Estimates for ideal, clean interfaces

Compound  Theory  Interface separation energy [J/m²]
Rh(110) (Fm-3m)/HfMo2(100) (Fd-3m)  ML-estimated r²SCAN+rVV10  6.2
RbDyO2(0001) (R-3m)/ZnSiN2(100) (Pna2_1)  ML-estimated r²SCAN+rVV10  0.5
TaNi2(112) (I4/mmm)/Rh2P(100) (Fm-3m)  ML-estimated r²SCAN+rVV10  5.3
Pmc21 AlGaN2(110) [wurtzite (10-10)] on I-42d AgAlSe2(103)  ML-estimated r²SCAN+rVV10  1.8